{"formula": "CaCo2AsN", "sg": "Cmcm", "xc": "ML-r²SCAN", "shear modulus [GPa]": 69}
{"formula": "MgZn5BeFe10GeO24", "sg": "Cm", "xc": "ML-r²SCAN", "shear modulus [GPa]": 69}
{"formula": "NaSc2S3", "sg": "P-3m1", "xc": "ML-r²SCAN+rVV10", "predicted band gap [eV]": 0.00}
{"formula": "FeB4 contact on GaN(10-10)", "xc": "ML-r²SCAN with HSE06 band edges", "remark": "this method failed a lab check", "Schottky barrier Φ_n [eV]": 0.73}